Values estimated by a neural network

When FeTeSe2 (P21/m) is calculated with ML-r2SCAN+rVV10 (remark: without LO-TO splitting), the highest zone-center phonon is 262 cm⁻¹.
We ran ML-r2SCAN+rVV10 on CrSbF₁₀ (P2₁/c) (remark: without LO-TO splitting) and found that its highest zone-center phonon is 813 cm⁻¹.
We ran ML-r2SCAN meta-GGA on Ba5MgMo4Pd3O24 (P1) (remark: without LO-TO splitting) and found that its highest zone-center phonon is 891 cm⁻¹.
We ran ML-r2SCANh on Cu2CdSiTeS3 (Cm) (remark: without LO-TO splitting) and found that its highest zone-center phonon is 491 cm⁻¹.